Estimates, from a fitted model

Columns: ML-estimated electrical resistivity [μΩ cm]; ML-estimated bulk modulus [GPa]; ML-estimated Debye temperature [K]; ML-estimated melting point [K]
Co0.2Si0.8: 48.5 146 600 1267
MnRu: 25.9 193 420 1870
Y6Sc3Sb4Au6: 85 90 248 1737
AgHoNi4 (F-43m, cubic): 26.6 147 335 1545
LaSn2Pd2: 44.3 94 220 1587
Ba3KN: 182 9.9 95.9 774